About these data: all values are estimated by a machine-learned model of the named method and are neither calculated nor measured. Some random noise has been added.

Our ML-r2SCAN estimate of the relaxed adhesion energy (work per area to split the interface, minimized over which surface keeps the impurity) for the cobalt(0001)-on-Sr-ended strontium hafnate (101) interface carrying Cr at a coverage of 0.29 ML (remark: not checked against measurements) is about 2.1 J/m².
The short answer is that the ML-r2SCAN separation energy per unit area (after relaxation, impurity kept on the side that minimizes the energy) for niobium(110) in contact with lanthanum oxide (0001) across an interface containing Cl at an areal density of 4.3 nm^-2 (remark: not checked against measurements) is 0.65 J/m².
ML-HSE06 puts the complex binding energy for neutral pair from neutral constituents (positive if bound) for a pair made of a Ga dopant on a Zr site and an Y dopant on a Zr site in ordered Hf0.5Zr0.5O2 (No. 7, long-range-ordered alloy) at about 0.2 eV.
For the segregation energy (minimum dopant energy over interface sites minus its energy within the semiconductor) of an interstitial S atom sitting between the a-Al₀.₆Nd₀.₄O₁.₅ film and the silicon(001) surface (remark: an idealized interface; a learned potential made the glass), ML-r2SCAN yields about -2.71 eV.
Q: What is the ML-r2SCAN segregation energy per dopant atom for the Sn_Si substitutional defect at the interface that SiGe(110) forms with palladium monosilicide (MnP type) (remark: an idealized interface)? A: -0.32 eV.
Here the best-site segregation energy (interface minus semiconductor interior) for an interstitial vanadium atom at the boundary between silicon(001) and a film of cobalt aluminide (CsCl type) (remark: an idealized interface) is given by ML-r2SCAN as -2.1 eV.
The table lists the ML-HSE06 binding energy for neutral defects (isolated defects minus complex) for B on Ge's site next to Y on Ge's site in zinc-blende SiGe (F-43m, an ordered alloy) as 0.6 eV.
If you need the work of separation after relaxation for an overlayer of nickel(111) on baddeleyite-structured hafnium oxide (001) with 0.67 ML of S at the buried interface (remark: not checked against measurements), ML-r2SCAN gives 0.1 J/m².
The ML-HSE06 prediction for the cluster binding energy (isolated neutral vacancy and dopants minus the neutral cluster) of the vacancy-dopant cluster NBi2V in α-germanium is 4.9 eV.
System: Bi on Ga's site next to interstitial Pt in zinc-blende GaAs (F-43m); functional: ML-HSE06; binding energy (positive if they attract) (between neutral defects): about 1.2 eV.
We consider Au at an interstitial site neighboring substitutional Te (Au_i–Te_Si) in elemental silicon, for which the ML-HSE06 binding energy (positive if they attract) (between neutral defects) is about 0.56 eV.
For a rhenium atom occupying an aluminum lattice site adjacent to a niobium interstitial defect in θ-Al<sub>2</sub>O<sub>3</sub>, ML-HSE06 gives the pairing energy (neutral defects, positive = bound) as 3.6 eV.
Note that the ML-r2SCAN segregation energy for substitutional Zn on the Si site where yttrium monotelluride meets silicon(111) (remark: an idealized interface) is -1.97 eV.
Based on ML-HSE06, the binding energy (positive if they attract) (between neutral defects) for nitrogen at the oxygen position paired with a titanium vacancy (NO–VTi) in anatase TiO₂ is estimated at 1.9 eV.
